Properties predicted by machine learning for materials that may not exist:

crystal; space group; functional; remark; result
K3Mo2Br3O12; P212121; ML-r2SCAN shifted to the HSE06 gap; -; limiting efficiency of a 0.5-micrometre-thick solar cell based on the direct absorption spectrum 0.0 %
Nb2O5 (niobium oxide); Cm, monoclinic; ML-DFT (r2SCAN); -; h⁺ polaron eff. mass 7.8 m_0
TlGaS2 (thallium gallium sulfide); R-3m, rhombohedral; ML-DFT (r2SCAN); -; position of the strongest infrared absorption band 172 cm-1
C8F20AlNO; P-1, triclinic; ML-r2SCAN+rVV10; -; elastic modulus c44 7.6 GPa
Ge3MoN4; P21/m; ML-DFT (r2SCAN); -; ⟨ε2^inter⟩ (800–2500 nm) 4.7
Sn5Mn2Al; I4/mmm; ML-DFT (r2SCAN); -; rms band velocity at the Fermi level 6.28 ×10⁵ m/s
KSbBr4; C2/m, monoclinic; ML-r2SCAN+rVV10 shifted to the HSE06 gap; -; direct-transition absorption onset at α = 1 × 10⁴ cm⁻¹ 3.17 eV
Ba4AgHf2 intermetallic; P2/m, monoclinic; ML-DFT (r2SCAN); -; lowest plasmon energy ħω_pl 8.0 eV
TiN(100) [Fm-3m] contact on SnF4(001) [I4/mmm]; -; ML-r2SCAN+rVV10 with HSE06 band edges; this method failed a lab check; hole injection barrier 5.34 eV
HfZn intermetallic; C2, monoclinic; ML-DFT (r2SCAN); -; phonon zero-point energy EZP 24.6 meV atom⁻¹
CaCr10Te16 (calcium chromium telluride); P-1, triclinic; ML-DFT (r2SCAN); -; transverse wave speed cT 1.95 km s⁻¹
RuNbMo2 intermetallic; Fm-3m, cubic; ML-DFT (r2SCAN); -; imaginary part of the dielectric constant due to interband transitions at 2 eV 35.4